Output of a DFT surrogate for real and hypothetical materials (not calculations)

Ni2In contact on CdS(000-1) by ML-r²SCAN with HSE06 band edges (remark: this method failed a lab check) -> Ec − EF at the interface 0.32 eV
Hf3Si2 on AlN(000-1) by ML-r²SCAN with HSE06 band edges (remark: this method failed a lab check) -> Ec − EF at the interface 2.38 eV
IrSn contact on BeTe(110) by ML-r²SCAN with HSE06 band edges (remark: this method failed a lab check) -> Ec − EF at the interface 1.83 eV
MoPt2Si3 contact on 4H-SiC(0001) by ML-r²SCAN with HSE06 band edges (remark: this method failed a lab check) -> Ec − EF at the interface 1.67 eV
La3Sn7 on ZnTe(001) by ML-r²SCAN with HSE06 band edges (remark: this method failed a lab check) -> Ec − EF at the interface 0.73 eV
ZrNi on Si(111) by ML-r²SCAN with HSE06 band edges (remark: this method failed a lab check) -> Ec − EF at the interface 0.35 eV
CaAu5 contact on AlGaN2(10-10) by ML-r²SCAN with HSE06 band edges (remark: this method failed a lab check) -> Ec − EF at the interface 1.90 eV
Fe on 4H-SiC(000-1) by ML-r²SCAN with HSE06 band edges (remark: this method failed a lab check) -> Ec − EF at the interface 1.25 eV